Estimates from a network trained on simulations

MgSe (P6422) | ML-r2SCAN+rVV10 | splitting between the lowest and second-lowest conduction bands: 1.22 eV
AgGa5Sc6 (Cmm2) | ML-r2SCAN meta-GGA | L* (CIELAB colour): 77.3